Surrogate-model predictions

At the estimated hybrid DFT (HSE06) level, a V_Si-Sn_Si pair in alpha-quartz SiO₂ (space group No. 154) shows a pair binding energy (Sn_Si[0] + V_Si[4-] -> (Sn_Si-V_Si)[4-], > 0 is attractive) of 1.31 eV.

At the ML-predicted hybrid DFT (HSE06) level, a Liᵢ-O_C pair in zinc-blende SiC shows a pair binding energy (O_C[0] + Liᵢ[+] -> (O_C-Liᵢ)[+], > 0 is attractive) of 0.88 eV.

According to ML-estimated hybrid DFT (HSE06), a Liᵢ-Y_Ga pair in wurtzite GaN (space group No. 186) has a pair binding energy (EF at the CBM, > 0 is attractive) of 0.11 eV.

According to ML-estimated hybrid DFT (HSE06), a Clᵢ-C_O pair in cubic Sc₂O₃ has a pair binding energy (C_O[+] + Clᵢ[0] -> (C_O-Clᵢ)[+], > 0 is attractive) of 2.15 eV.

According to ML-estimated hybrid DFT (HSE06), an O_N-Cd_Si pair in β-Si₃N₄ has a pair binding energy (Cd_Si[-] + O_N[+] -> (Cd_Si-O_N)[0], > 0 is attractive) of 1.74 eV.

At the surrogate hybrid DFT (HSE06) level, a Cuᵢ-Clᵢ pair in theta-Al₂O₃ (space group No. 12) (remark: shallow levels aren't counted) shows a (2+/+) charge transition level above the VBM of 2.21 eV.

According to estimated hybrid DFT (HSE06), a Sr_Zr-Ba_Zr pair in baddeleyite (ZrO₂) has a pair binding energy (Ba_Zr[0] + Sr_Zr[2-] -> (Ba_Zr-Sr_Zr)[2-], > 0 is attractive) of 0.93 eV.

At the ML-estimated DFT (r2SCAN) level, vacancy-mediated Ni diffusion on the Y sublattice in bixbyite Y₂O₃ (space group No. 206) (doubly negative) shows a migration barrier of 2.39 eV.

According to ML-predicted hybrid DFT (HSE06), a Cl_N-Ca_Al pair in 2H-AlN (remark: shallow levels aren't counted) has a (+/0) charge transition level above the VBM of 5.27 eV.

At the ML-hybrid DFT (HSE06) level, a Kᵢ-Al_Hf pair in HfO₂ (space group No. 29) shows a pair binding energy (neutral defects, > 0 is attractive) of 5.69 eV.

At the surrogate hybrid DFT (HSE06) level, a Nᵢ-Be_Zn pair in zinc-blende ZnSe (remark: shallow levels aren't counted) shows a (2+/+) charge transition level above the VBM of 0.03 eV.

According to surrogate hybrid DFT (HSE06), a K_B-Ga_As pair in cubic BAs has a pair binding energy (neutral defects, > 0 is attractive) of 1.33 eV.

According to ML-hybrid DFT (HSE06), an Oᵢ-Niᵢ pair in diamond cubic Si has a pair binding energy (Niᵢ[0] + Oᵢ[0] -> (Niᵢ-Oᵢ)[0], > 0 is attractive) of 0.36 eV.

According to ML-estimated DFT (r2SCAN), vacancy-mediated In diffusion on the Ge sublattice in rutile GeO₂ (space group No. 136) (net charge -5) has a migration barrier of 2.54 eV.

At the estimated hybrid DFT (HSE06) level, a Sc_Hf-Mn_Zr pair in ordered Hf₀.₅Zr₀.₅O₂ (space group No. 7) (alloy with ordered site occupancy) shows a pair binding energy (neutral defects, > 0 is attractive) of 0.64 eV.

At the estimated DFT (r2SCAN) level, interstitial He diffusion in zinc-blende InP (space group No. 216) (doubly positive) shows a migration barrier of 1.05 eV.

At the ML-DFT (r2SCAN) level, interstitial Sn diffusion in rhombohedral TaLiO₃ (space group No. 161) (net charge +4) shows a migration barrier of 2.96 eV.

According to estimated hybrid DFT (HSE06), O on F's site next to Ta on Ca's site in CaF2 (space group Fm-3m) (remark: shallow levels aren't counted) has a (2+/+) charge transition level above the VBM of 4.84 eV.

At the surrogate hybrid DFT (HSE06) level, a Mg_La-Al_La pair in hexagonal La₂O₃ shows a pair binding energy (Al_La[-] + Mg_La[-] -> (Al_La-Mg_La)[2-], > 0 is attractive) of -0.03 eV.

According to ML-hybrid DFT (HSE06), a Zn_Si-As_Ge pair in zinc-blende Si₀.₅Ge₀.₅ (alloy with ordered site occupancy) has a pair binding energy (As_Ge[+] + Zn_Si[2-] -> (As_Ge-Zn_Si)[-], > 0 is attractive) of 1.11 eV.

According to ML-predicted hybrid DFT (HSE06), a Lu_Ga-As_O pair in monoclinic Ga₂O₃ (remark: shallow levels aren't counted) has a (0/-) charge transition level above the VBM of 2.76 eV.

According to ML-estimated hybrid DFT (HSE06), a Si_O-Sc_Ti pair in anatase (TiO₂) has a pair binding energy (neutral defects, > 0 is attractive) of 2.38 eV.

According to estimated hybrid DFT (HSE06), interstitial Cr next to interstitial vanadium (V, which isn't a vacancy) in diamond-cubic Ge (space group Fd-3m) has a pair binding energy (neutral defects, > 0 is attractive) of 1.07 eV.

At the ML-predicted hybrid DFT (HSE06) level, a Sr_Sn-Mo_Sn pair in tetragonal rutile SnO₂ (remark: shallow levels aren't counted) shows a (+/0) charge transition level above the VBM of 0.52 eV.